Rough figures, taken from calculations and perturbed at random

[approximate r2SCAN] zinc-blende ZnSe, P interstitial [-1]: kinetic barrier to long-range diffusion (in all three dimensions) = 0.94 eV
[approximate HSE06] SnO2, mobile interstitial C, q = +4, rutile: energy barrier for diffusion (excluding formation) (along [0 0 1]) = 1.43 eV
[approximate r2SCAN] HfSiO4, +4 state of C on interstitial sites, zircon-type: migration barrier (along [0 0 1]) = 2.15 eV
[approximate HSE06] C (Fd-3m), interstitial arsenic diffusion, diamond-cubic, charge +1, unpaired electrons: 2 (remark: If the spin changes on the way, to 0 unpaired electrons, the barrier in r2SCAN could be as low as 7.98 eV; If the spin changes on the way, to 0 unpaired electrons, the barrier in HSE06 could be as low as 7.86 eV): migration barrier (in all three dimensions) = 8.01 eV
[approximate r2SCAN] MgO (Fm-3m), Br migration by the interstitial mechanism, rock-salt, charge +1 (remark: The lowest form's or the saddle's largest moves, in the smaller cell and then in HSE06, add up to over 0.8 Å, so HSE06's value is less sure): hopping barrier for long-range diffusion (in all three dimensions) = 1.86 eV
[approximate r2SCAN] ZnO (P63mc), interstitial La [+3], wurtzite (remark: In r2SCAN a form with the displaced host atom further from the guest, or the host further rearranged, lies up to 0.5 eV below the lowest compact form): migration barrier (in all three dimensions) = 1.41 eV
[approximate HSE06] InGaZnO4 (P2/m), boron migration by the interstitial mechanism, ordered crystalline, charge +3: migration energy (along [0 1 0]) = 1.03 eV
[approximate HSE06] TiO2 (P42/mnm), W(Ti) diffusing via V(Ti) in the -2 charge state, rutile: energy barrier for diffusion (excluding formation) (along [0 0 1]) = 1.77 eV
[approximate r2SCAN] ZrN (Fm-3m), Nb_Zr bound to a nearest-neighbour Zr vacancy, rock-salt: long-range migration barrier (in all three dimensions) = 4.6 eV
[approximate r2SCAN] GaAs (F-43m), mobile interstitial C with charge 0, zinc-blende, unpaired electrons: 2 (remark: The search reached its limit of time before it had tried every likely hop, so a lower path is likelier than usual; If the spin changes on the way, to 0 unpaired electrons, the barrier in r2SCAN could be as low as 0.86 eV; If the spin changes on the way, to 0 unpaired electrons, the barrier in HSE06 could be as low as 0.87 eV): activation energy for migration (in all three dimensions) = 1.1 eV
[approximate r2SCAN] GeO2, Ta atom at an interstitial site in the +5 charge state, rutile (remark: r2SCAN's barrier changed by -0.85 eV from the smaller supercell to the larger, so it may not be converged in the cell's size; In r2SCAN a form with the displaced host atom further from the guest, or the host further rearranged, lies up to 0.8 eV below the lowest compact form): migration barrier (in all three dimensions) = 2.56 eV
[approximate r2SCAN] SiO2 (P3221), S_O bound to a nearest-neighbour O vacancy [0], α-quartz (remark: At the highest saddle the closed shell isn't the lowest electronic state): migration energy (along [0 0 1]) = 4.93 eV
[approximate HSE06] bixbyite Sc2O3, +4 state of the interstitial Ge atom: long-range migration barrier (in all three dimensions) = 1.88 eV
[approximate HSE06] Al2O3 (R-3c), substitutional C on the O sublattice diffusing with a O vacancy [0], corundum: long-range migration barrier (in all three dimensions) = 3.19 eV
[approximate r2SCAN] BeO (P63mc), Ta in interstitial configuration with charge +2, wurtzite, unpaired electrons: 1: rate-limiting migration barrier (within the (0 0 1) plane) = 1.97 eV
[approximate r2SCAN] Si2N2O (Cmc21), Li(i) in the +1 charge state, orthorhombic: migration enthalpy (along [0 0 1]) = 0.17 eV